Values estimated by a neural network for possibly hypothetical materials (not first-principles results)

[ML-DFT (r2SCAN)] Ag3HfNaTe4 [#215], T = 300 K: isotopically pure lattice thermal conductivity = 0.77 W/(m K)
[ML-DFT (r2SCAN)] Cd3Mg2NiO6 [#8]: mean lattice thermal conductivity with one isotope of each element at 300 K by the Boltzmann equation in r2SCAN = 7.1 W/(m K)
[ML-DFT (r2SCAN)] O6RuSi2 [#136], T = 300 K: isotopically pure lattice thermal conductivity = 43 W/(m K)
[ML-r²SCAN+rVV10] AsBa2MgSb [#36], T = 300 K: isotopically pure lattice thermal conductivity = 2.03 W/(m K)
[ML-DFT (r2SCAN)] AsN3Sc2 [#36]: mean lattice thermal conductivity with one isotope of each element at 300 K by the Boltzmann equation in r2SCAN = 13.9 W/(m K)
[ML-DFT (r2SCAN)] Br2CsGeO3Sc [#11], temperature: 300: mean lattice thermal conductivity with one isotope of each element at 300 K by the Boltzmann equation in r2SCAN = 0.95 W/(m K)
[ML-DFT (r2SCAN)] Ba2CrO5 [#62], T = 300 K: isotopically pure lattice thermal conductivity = 1.10 W/(m K)
[ML-DFT (r2SCAN)] Fe2LiNaO12Si4 [#5]: mean lattice thermal conductivity with one isotope of each element at 300 K by the Boltzmann equation in r2SCAN = 4.6 W/(m K)
[ML-DFT (r2SCAN)] Ga2Pb15S22Sr3 [#2], temperature: 300: mean lattice thermal conductivity with one isotope of each element at 300 K by the Boltzmann equation in r2SCAN = 0.61 W/(m K)
[ML-r²SCAN+rVV10] AsRbS2 [#15], T = 300 K: isotopically pure lattice thermal conductivity = 0.78 W/(m K)
[ML-DFT (r2SCAN)] Te2S [Pmc21], at 300 K: isotopically pure lattice thermal conductivity = 1.04 W/(m K)
[ML-DFT (r2SCAN)] AsO4Y [#14], T = 300 K: isotopically pure lattice thermal conductivity = 2.96 W/(m K)
[ML-DFT (r2SCAN)] As4GaMg2Ta [#31], T = 300 K: isotopically pure lattice thermal conductivity = 11.1 W/(m K)
[ML-DFT (r2SCAN)] In7SSe11Tl3 [#99], T = 300 K: isotopically pure lattice thermal conductivity = 0.35 W/(m K)
[ML-DFT (r2SCAN)] BeN2Zr [#33]: mean lattice thermal conductivity with one isotope of each element at 300 K by the Boltzmann equation in r2SCAN = 9.9 W/(m K)
[ML-DFT (r2SCAN)] NaNdSiO4 [Pnma]: mean lattice thermal conductivity with one isotope of each element at 300 K by the Boltzmann equation in r2SCAN = 3.6 W/(m K)